Machine-learning estimates, not calculations

{"formula": "tantalum arsenide (103) (I41md) covered by lanthanum bismuthide (100) (Fm-3m)", "xc": "estimated r²SCAN+rVV10", "work of separation W_sep [J m⁻²]": 1.07}
{"formula": "boron nitride (111)A (F-43m) covered by HoMg(100) (Pm-3m)", "xc": "estimated r²SCAN+rVV10", "remark": "this method failed a lab check: work of separation", "work of separation W_sep [J m⁻²]": 3.43}
{"formula": "Fm-3m RbCl(110) on F-43m GaN(110)", "xc": "estimated r²SCAN+rVV10", "work of separation W_sep [J m⁻²]": 0.7}
{"formula": "chromium antimonide (10-10) (P63/mmc) covered by Y3Ge4(001) (Cmcm)", "xc": "estimated r²SCAN+rVV10", "work of separation W_sep [J m⁻²]": 1.63}